These calculated values have been blurred a little, so none is exact.

Within approximate r²SCAN, the E(d = 4.01 Å) − E(nearest pair) for q = 0 (lowest found) for a substitutional Al impurity next to a substitutional Sb impurity in germanium comes to about 0.2 eV.
When Al on Si's site next to B on C's site in 4H-SiC (P63mc) is treated with approximate HSE, the (0/1−) charge transition level above the VBM is 0.97 eV.
Within the approximate HSE06 (VASP, unrelaxed) approximation, the ΔSBH for electrons for an atom of sulfur inserted among 3 Ti, 1 Ge and 3 Si neighbours in a void of the amorphous Ti0.50(Si,Ge)0.50 contact film on Si0.5Ge0.5 (sample no. 10, site no. 3) takes the value -0.11 eV.
Estimated association energy for neutral defects (energy cost of separating the pair) for an Al substitutional on Ge next to a F substitutional on O in tetragonal germanium oxide (approximate HSE): 4.39 eV.
This section concerns S replacing N at the interface between In0.25Ga0.75N and the GaN(0001) substrate (2.85×10¹⁴/cm²), whose segregation energy from bulk GaN in approximate HSE is about -0.5 eV.
